Surrogate-model predictions

Calculations on C on Si's site next to P on Si's site in diamond cubic Si [Fd-3m] with ML-HSE06 hybrid DFT (remark: shallow levels aren't counted) yield a transition level ε(0/1+) measured from the VBM of 0.66 eV.
Calculations on the K-vacancy pair (K_i–Va_O) in m-hafnium oxide with estimated HSE06 hybrid DFT yield an E_bind (energy released on pairing) for Fermi level at the host's own trapped hole's level of 0 eV.
Calculations on Cl on C's site next to Sn on C's site in 4H-SiC [P63mc] with ML-estimated HSE06 hybrid DFT (remark: shallow levels aren't counted) yield a transition level ε(1-/0) measured from the VBM of 2.82 eV.
Calculations on the F-Y pair (F_i–Y_Si) in α-quartz silica [P3_221] with ML-HSE06 hybrid DFT (remark: shallow levels aren't counted) yield a transition level ε(1+/2+) measured from the VBM of 0.07 eV.